ML estimates for real and hypothetical materials (not simulated directly).

When Cs₄AsCl₃ (space group No. 4) is calculated with ML-r2SCAN+rVV10, the shear modulus μ is 6 GPa.
We ran ML-r2SCAN+rVV10 on Cs₂PdTe₂ (space group No. 2) and found that its hole effective mass mh* is 1.3 m₀.
When a Zr₂NbN(310) slab (space group No. 12) is calculated with ML-r²SCAN, the workfunction is 3.7 eV.
When Ba₃SrSc₂Ta₂O₁₂ (space group No. 224) (T = 300 K) is calculated with ML-r²SCAN, the lattice contribution to thermal conductivity in the isotopically pure limit is 4 W m⁻¹ K⁻¹.
We ran ML-r²SCAN on MgTe2H2S6 (space group P21/c) and found that its average electron effective mass is 0.9 m₀.
When YGe(010) [Cmcm]/thorium tetrachloride (001) [I4₁/amd] is calculated with ML-r2SCAN+rVV10 (remark: this method failed a lab check), the work per unit area to separate the interface into two free surfaces is 0.8 J/m².
When tetraindium tritelluride (100) [Pnnm]/ScAl₃N₄(010) [Cm] [wurtzite (11-20)] is calculated with ML-r2SCAN+rVV10 (remark: this method failed a lab check), the work per unit area to separate the interface into two free surfaces is 0.8 J/m².
We ran ML-r²SCAN on Be₃Ga₄AlGe₃BN₁₂ (space group No. 7) and found that its average electron effective mass is 0.3 m₀.
When Se₀.₇₉As₀.₁₅Sn₀.₀₆ glass is calculated with ML-r2SCAN+rVV10 (remark: a learned potential made the glass), the dens. is 4.4 g cm⁻³.
When neutral Vac_O in Ba₂CdPuO₆ (space group No. 14) (oxygen-rich environment) is calculated with ML-r²SCAN, the E_form is 3.3 eV.
When B₀.₄₈Ti₀.₃₇Mo₀.₁₅ glass is calculated with ML-r²SCAN (remark: a learned potential made the glass), the formation energy is -0.4 eV atom⁻¹.
When Ca₂GaN (space group No. 166) is calculated with ML-r²SCAN, the room-temperature resistivity is 78 μΩ-cm.